Estimated by a model fitted to DFT

diamond cubic silicon, complex of a substitutional indium dopant and a substitutional zinc dopant | ML-estimated HSE | binding energy of the complex for In_Si (q = 0) + Zn_Si (q = 0) -> (In_Si-Zn_Si) (q = 0) (energy cost of separating the pair): 1.47 eV
alpha-quartz germanium dioxide in P3121, complex of cadmium incorporated on the germanium sublattice and gallium incorporated on the germanium sublattice | ML-predicted HSE | binding energy of the complex for Cd_Ge (q = 0) + Ga_Ge (q = -1) -> (Cd_Ge-Ga_Ge) (q = -1) (energy cost of separating the pair): 0.73 eV
o-hafnium oxide in Pca21, complex of sodium incorporated on the hafnium sublattice and silicon incorporated on the hafnium sublattice | estimated HSE | binding energy of the complex for Na_Hf (q = 0) + Si_Hf (q = 0) -> (Na_Hf-Si_Hf) (q = 0) (energy cost of separating the pair): 1.49 eV
m-zirconia, complex of tantalum incorporated on the zirconium sublattice and tungsten incorporated on the zirconium sublattice | estimated HSE | binding energy of the complex for neutral defects (energy cost of separating the pair): 0.14 eV
4H-silicon carbide in P63mc, complex of antimony incorporated on the silicon sublattice and tin incorporated on the carbon sublattice | surrogate HSE | binding energy of the complex for neutral defects (energy cost of separating the pair): -0.32 eV
bixbyite indium oxide in Ia-3, complex of molybdenum incorporated on the indium sublattice and an oxygen vacancy | ML-HSE | binding energy of the complex for Mo_In (q = +1) + V_O (q = +2) -> (Mo_In-V_O) (q = +3) (energy cost of separating the pair): -0.58 eV
h-boron nitride in P63/mmc, complex of beryllium incorporated on the boron sublattice and potassium incorporated on the boron sublattice | ML-estimated HSE | binding energy of the complex for Be_B (q = 0) + K_B (q = 0) -> (Be_B-K_B) (q = 0) (energy cost of separating the pair): 1.96 eV
zinc-blende AlAs in F-43m, Ga on Al's site next to N on As's site | ML-predicted HSE | binding energy of the complex for Ga_Al (q = 0) + N_As (q = 0) -> (Ga_Al-N_As) (q = 0) (energy cost of separating the pair): 0.06 eV
cubic diamond (carbon), complex of a substitutional oxygen dopant and interstitial copper | ML-estimated HSE | binding energy of the complex for Fermi level in the middle of the gap (energy cost of separating the pair): 2.59 eV
zinc-blende ZnTe, complex of gallium incorporated on the tellurium sublattice and nitrogen incorporated on the tellurium sublattice | ML-predicted HSE | binding energy of the complex for Ga_Te (q = +3) + N_Te (q = -1) -> (Ga_Te-N_Te) (q = +2) (energy cost of separating the pair): 1.3 eV
hexagonal La2O3 in P-3m1, Sn on La's site next to Sr on La's site | ML-predicted HSE | binding energy of the complex for Sn_La (q = +1) + Sr_La (q = -1) -> (Sn_La-Sr_La) (q = 0) (energy cost of separating the pair): 0.26 eV
monoclinic ordered Hf0.5Zr0.5O2 in Pc, complex of titanium incorporated on the hafnium sublattice and tungsten incorporated on the hafnium sublattice, ordered alloy | ML-predicted HSE | binding energy of the complex for Fermi level in the middle of the gap (energy cost of separating the pair): 0.28 eV